Learned estimates of DFT results for real and hypothetical materials (not first-principles results)

Q: What does ML-r²SCAN+rVV10 with HSE06 band edges give for Sb(0001) in contact with Zr-terminated SrZrO₃(010) (orthorhombic perovskite structure)?
A: The n-type Schottky barrier is 2.88 eV.

Task: estimate the ML-r2SCAN meta-GGA result for a dilute Cr solute in Cu (Fm-3m).
Answer: solution energy referenced to the solute's elemental chemical potential 0.62 eV

Task: estimate the ML-DD-RSH-CAM result for O vacancy in NaOH·4H2O (P212121) (remark: further charges may be stable).
Answer: (1+/0) CTL above the VBM 5.36 eV

Task: estimate the ML-DFT (PBEsol) result for SrRhZnSn2 (P4/nmm).
Answer: formation enthalpy -0.53 eV/atom

Task: estimate the ML-r²SCAN+rVV10 result for one strontium and one gold atom with their lattice sites swapped in strontium lanthanum gold selenide (SrLaAuSe₃) (P2₁/m) (charge: 0).
Answer: formation energy of a close antisite pair 3.11 eV

Q: What does ML-r²SCAN+rVV10 give for LiAt·2H₂O (P1̄)?
A: The me* is 0.36 mₑ.

Task: estimate the ML-r²SCAN+rVV10 with HSE06 band edges result for MoO₂(001) (P4₂/mnm) on a HgF₂(100) (Fm3̄m) substrate (remark: this method failed a lab check).
Answer: n-type Schottky barrier -0.01 eV

Q: What does ML-r²SCAN+rVV10 with HSE06 band edges give for Pt₃Sn(111) in contact with ZnTiO₃(0001) (ilmenite structure)?
A: The n-type Schottky barrier is 2.33 eV.